Learned estimates of DFT results for materials that may not exist.

an ML model of a dielectric-dependent hybrid + spin-orbit coupling predicts that the β-Al$_{1.25}$In$_{0.25}$Ga$_{0.5}$O$_{3}$/β-Ga$_{0.5}$Al$_{1.5}$O$_{3}$ heterojunction, pseudomorphic on β-AlGaO$_{3}$(010) (remark: this method failed a lab check) has a valence band offset (β-Al$_{1.25}$In$_{0.25}$Ga$_{0.5}$O$_{3}$ relative to β-Al$_{1.5}$Ga$_{0.5}$O$_{3}$) of 0.0 eV.
an ML model of a dielectric-dependent hybrid + spin-orbit coupling predicts that the LaScO$_{3}$/SrTi$_{0.75}$Zr$_{0.25}$O$_{3}$ heterojunction, pseudomorphic on K$_{0.5}$Ag$_{0.5}$TaO$_{3}$(001) (remark: this method failed a lab check) has a valence band offset (LaScO$_{3}$ relative to SrZr$_{0.25}$Ti$_{0.75}$O$_{3}$) of 0.0 eV.
an ML model of a dielectric-dependent hybrid + spin-orbit coupling predicts that the β-Ga$_{1.75}$Al$_{0.25}$O$_{3}$/β-In$_{0.5}$Al$_{0.5}$GaO$_{3}$ heterojunction, pseudomorphic on β-Al$_{1.5}$In$_{0.5}$O$_{3}$(010) (remark: this method failed a lab check) has a valence band offset (β-Al$_{0.25}$Ga$_{1.75}$O$_{3}$ relative to β-Al$_{0.5}$In$_{0.5}$GaO$_{3}$) of -0.2 eV.
an ML model of a dielectric-dependent hybrid + spin-orbit coupling gives AgTaO3/Ba0.5Pb0.5TiO3 on SrTiO3(001) (remark: this method failed a lab check) a valence band offset (AgTaO$_{3}$ relative to Ba$_{0.5}$Pb$_{0.5}$TiO$_{3}$) of -0.4 eV.
an ML model of a dielectric-dependent hybrid + spin-orbit coupling predicts that the β-Ga$_{1.75}$In$_{0.25}$O$_{3}$/β-Ga$_{1.5}$In$_{0.5}$O$_{3}$ heterojunction, pseudomorphic on β-Al$_{0.5}$Ga$_{1.5}$O$_{3}$($\bar{2}$01) (remark: this method failed a lab check) has a valence band offset (β-In$_{0.25}$Ga$_{1.75}$O$_{3}$ relative to β-In$_{0.5}$Ga$_{1.5}$O$_{3}$) of -0.2 eV.
an ML model of a dielectric-dependent hybrid + spin-orbit coupling gives the Sr$_{0.5}$Ba$_{0.5}$TiO$_{3}$/SrSnO$_{3}$ heterojunction, pseudomorphic on LaAl$_{0.25}$Sc$_{0.75}$O$_{3}$(001) (remark: this method failed a lab check) a valence band offset (Ba$_{0.5}$Sr$_{0.5}$TiO$_{3}$ relative to SrSnO$_{3}$) of 1.0 eV.
an ML model of a dielectric-dependent hybrid + spin-orbit coupling predicts that the β-Ga$_{1.5}$In$_{0.5}$O$_{3}$/β-AlGa$_{0.5}$In$_{0.5}$O$_{3}$ heterojunction, pseudomorphic on β-Ga$_{2}$O$_{3}$(010) (remark: this method failed a lab check) has a valence band offset (β-In$_{0.5}$Ga$_{1.5}$O$_{3}$ relative to β-AlIn$_{0.5}$Ga$_{0.5}$O$_{3}$) of 0.1 eV.
an ML model of a dielectric-dependent hybrid + spin-orbit coupling predicts that the PbSnO$_{3}$/KTaO$_{3}$ heterojunction, pseudomorphic on BiSc$_{0.75}$In$_{0.25}$O$_{3}$(001) (remark: this method failed a lab check) has a valence band offset (PbSnO$_{3}$ relative to KTaO$_{3}$) of 0.5 eV.
an ML model of a dielectric-dependent hybrid + spin-orbit coupling gives the β-In$_{0.25}$Al$_{0.75}$GaO$_{3}$/β-Ga$_{0.75}$Al$_{1.25}$O$_{3}$ heterojunction, pseudomorphic on β-AlGaO$_{3}$($\bar{2}$01) (remark: this method failed a lab check) a valence band offset (β-Al$_{0.75}$In$_{0.25}$GaO$_{3}$ relative to β-Al$_{1.25}$Ga$_{0.75}$O$_{3}$) of 0.4 eV.
an ML model of a dielectric-dependent hybrid + spin-orbit coupling predicts that YGa0.25Lu0.75O3/LaAl0.75Lu0.25O3 on La0.5Bi0.5InO3(001) (remark: this method failed a lab check) has a valence band offset (YGa$_{0.25}$Lu$_{0.75}$O$_{3}$ relative to LaAl$_{0.75}$Lu$_{0.25}$O$_{3}$) of 0.1 eV.
an ML model of a dielectric-dependent hybrid + spin-orbit coupling predicts that the β-Ga$_{1.5}$Al$_{0.5}$O$_{3}$/β-In$_{0.25}$Al$_{0.75}$GaO$_{3}$ heterojunction, pseudomorphic on β-AlGaO$_{3}$(010) (remark: this method failed a lab check) has a valence band offset (β-Al$_{0.5}$Ga$_{1.5}$O$_{3}$ relative to β-Al$_{0.75}$In$_{0.25}$GaO$_{3}$) of 0.0 eV.
an ML model of a dielectric-dependent hybrid + spin-orbit coupling predicts that β-Al0.25In0.25Ga1.5O3/β-Al1.5In0.25Ga0.25O3 on β-Al0.5In0.25Ga1.25O3(−201) (remark: this method failed a lab check) has a valence band offset (β-Al$_{0.25}$In$_{0.25}$Ga$_{1.5}$O$_{3}$ relative to β-Al$_{1.5}$In$_{0.25}$Ga$_{0.25}$O$_{3}$) of 0.3 eV.